Rough figures, taken from calculations and perturbed at random

approximate DFT-HSE06 gives a substitutional niobium impurity at the molybdenum site next to the hydrogen interstitial (Nb_{Mo}–Hᵢ) in 2H-molybdenum(IV) sulfide (remark: at or just beyond a band edge in HSE06) an Ec − ε(-/0) of 0.12 eV.
approximate DFT-HSE06 gives substitutional indium next to the carbon interstitial (In_{Si}–Cᵢ) in elemental silicon-I an Ec − ε(-/0) of 0.09 eV.
approximate DFT-HSE06 gives a substitutional fluorine impurity at the oxygen site next to a substitutional fluorine impurity at the oxygen site (FO–FO) in sinoite (disilicon dinitride oxide) an Ec − ε(0/2+) of 2.9 eV.
approximate DFT-HSE06 predicts that a substitutional calcium impurity at the gallium site next to a substitutional indium impurity at the gallium site (CaGa–InGa) in wurtzite gallium(III) nitride has an Ec − ε(0/+) of 2.96 eV.
approximate DFT-HSE06 predicts that a vacancy of W next to interstitial H in 2H-WS2 [P63/mmc] (remark: v_W–H_i(-3) may not be converged; at or just beyond a band edge in HSE06) has an Ec − ε(3-/2-) of 0.12 eV.
approximate DFT-HSE06 gives substitutional oxygen (OC) in diamond (carbon) an Ec − ε(-/0) of 0.66 eV.
approximate DFT-HSE06 predicts that P on Ge's site next to a vacancy of O in α-quartz GeO2 [P3121] (remark: P_Ge–v_O(0) is lower with its parts further apart) has an Ec − ε(0/+) of 0.92 eV.
approximate DFT-HSE06 gives a substitutional fluorine impurity at the oxygen site next to the lanthanum vacancy (FO–VLa) in rhombohedral perovskite lanthanum aluminum oxide an Ec − ε(0/+) of 4.97 eV.
approximate DFT-HSE06 gives Zn on Y's site in cubic Y2O3 [Ia-3] (remark: the host may rearrange around Zn_Y(+1)) an Ec − ε(0/+) of 4.95 eV.
approximate DFT-HSE06 gives a substitutional fluorine impurity at the oxygen site next to a substitutional germanium impurity at the lanthanum site (FO–GeLa) in hexagonal lanthanum(III) oxide an Ec − ε(0/2+) of 1.68 eV.
approximate DFT-HSE06 predicts that a substitutional boron impurity at the germanium site next to the silicon vacancy (BGe–VSi) in zinc blende Si₀.₅Ge₀.₅ (long-range-ordered alloy) has an Ec − ε(0/+) of 0.52 eV.
approximate DFT-HSE06 gives a substitutional carbon impurity at the oxygen site next to a substitutional lanthanum impurity at the zirconium site (CO–LaZr) in baddeleyite (zirconium oxide) an Ec − ε(3-/-) of 1.3 eV.